Neural-network predictions.

ML-DFT (r2SCAN) gives ErSi on top of GaN(10-10) an interface energy of 0.78 J/m².
ML-DFT (r2SCAN) predicts that Ti5Si3 on top of ZnTe(001) has an interface energy of 0.84 J/m².
ML-DFT (r2SCAN) predicts that Ti5Si3 on top of β-Ga2O3(100) has an interface energy of -1.64 J/m².
ML-DFT (r2SCAN) predicts that TiS on diamond(110) has an interface energy of 3.82 J/m².
ML-DFT (r2SCAN) predicts that TiPt3 on top of BeTe(110) has an interface energy of 0.96 J/m².
ML-DFT (r2SCAN) gives HfPd3 on top of GaSb(110) an interface energy of 0.86 J/m².
ML-DFT (r2SCAN) predicts that WIr on top of H-terminated diamond(111) has an interface energy of 1.93 J/m².
ML-DFT (r2SCAN) predicts that TiRu on top of Ge(110) has an interface energy of 1.03 J/m².
ML-DFT (r2SCAN) predicts that Zr2Pd on Ge(111) has an interface energy of -0.52 J/m².
ML-DFT (r2SCAN) gives Y2Au on top of ZnSe(001) an interface energy of -1.72 J/m².
ML-DFT (r2SCAN) predicts that SrSi on top of GaSb(001) has an interface energy of -0.51 J/m².
ML-DFT (r2SCAN) predicts that Os on AlN(000-1) has an interface energy of 3.48 J/m².